Estimates, from a fitted model

# ML-estimated resistivity [μΩ cm]; ML-estimated atomic volume [Å³]
Cu3PrSi = 31 16.19
Ge2Au = 43 19.24
SnV (Fm-3m) = 130 18.74
Yb5RuPb3 = 120 26.9
Al7Ni3Tm (R-3c) = 26 15.19
In3CuEu = 28 24.0
Y3Si5 = 74 19.25
V0.6O0.4Rh3 = 22 13.16
Mn6Ge = 170 12.90
Ni5SmGe2B = 70 13.01
Ni2ZrB2C = 54 10.08
NbSnAs = 240 19.18
SrAlSi4 = 80 20.8
Ir3NdEr = 80 18.77
HfZrTiCrNbC5 = 130 11.20
lutetium monogermanide (LuGe) = 41 21.1
RhNi3 = 9 11.71
CrAl3 = 64 14.57
Ag9S8 = 110 20.0
LuGePd0.7Au0.3 = 90 18.67
Ni5Si3 = 43 11.26
Ni2C = 36 9.23
Ni4Lu12Ca = 120 24.9
Ga2AlDy = 27 19.22
VNbZrC4S = 140 11.27
PtGd3 = 200 27.6
Zr4CaN5 = 27 12.47
FeIr2Ge = 66 13.71
RbEu(CoP)4 = 78 17.33
Zr3Ge3O4 = 100 14.80
Sm0.75Y0.25SbSe = 110 25.8
Sn13Al4Ce3 = 52 25.0